## P63/mmc MnTe(0001) on R-3c Al2O3(01-12)
ML-r²SCAN+rVV10 with HSE06 band edges results
valence-band edge of MnTe above that of Al₂O₃: 2.56 eV

## face-centered cubic gold (100)/orthorhombic silicon diselenide (010) contact
ML-r²SCAN+rVV10 with HSE06 band edges results
remark: this method failed a lab check
electron injection barrier: 0.66 eV

## amorphous Hf₂₃La₈.₈Ga₃.₅O₆₄.₆
ML-r²SCAN+rVV10 results
remark: a learned potential made the glass
Young's modulus: 121 GPa

## AuCu₃Pt (C2/c, No. 15)
ML-DFT-r2SCAN results
intraband plasma frequency: 6.07 eV

## Ba8AlSi6Pt (Amm2)
ML-DFT-r2SCAN results
intraband plasma frequency: 1.40 eV

## monolayer SnS on In(101)
ML-r²SCAN+rVV10 results
energy per unit area to separate the interface into unrelaxed slabs: 0.50 J/m^2

## MgHg2S3 (Imm2), interstitial Cu, in the growth that favours it most
ML-r²SCAN+rVV10 with HSE06 band edges results
remark: further charges may be stable
defect formation energy at mid-gap: 0.36 eV

## CuTe2Br (P21/c)
ML-r²SCAN+rVV10 results
CBM effective mass: 0.74 mₑ

## ordered Mg₀.₂₅Cd₀.₅Zn₀.₂₅Te (I-4, No. 82), Li_Mg center, growth conditions giving the lowest defect formation energy
ML-r²SCAN+rVV10 with HSE06 band edges results
remark: further charges may be stable
defect formation energy at mid-gap: 0.11 eV

## Li8HgSr11Br32 (C2/m), (201) surface
ML-DFT-r2SCAN results
E_surf: 0.18 J/m^2

## In₇Mg₁₂Sr₂ (P-6, No. 174)
ML-DFT-r2SCAN results
formation enthalpy: -0.24 eV per atom

## C₈H₁₇N₃O₅ (P2₁, No. 4), V_H center
ML-DD-RSH-CAM results
remark: further charges may be stable
trap level Et − Ev (+/0): 2.50 eV

## Sc₃CoC₄/diamond (111) Schottky junction
ML-r²SCAN with HSE06 band edges results
remark: this method failed a lab check
electron injection barrier: 4.23 eV

## amorphous AsTeSe (atomic ratio As:Te:Se = 4:29:67)
ML-r²SCAN+rVV10 results
remark: a learned potential made the glass
density (d): 4.78 g/cm3

## V(110) on SnO2(110) (rutile structure)
ML-r²SCAN+rVV10 results
remark: this method failed a lab check
work of separation W_sep: 3.94 J/m^2

## CoFe₇O₂₄Sr₁₂ (R3m, No. 160)
ML-DFT-r2SCAN results
formation enthalpy: -2.48 eV per atom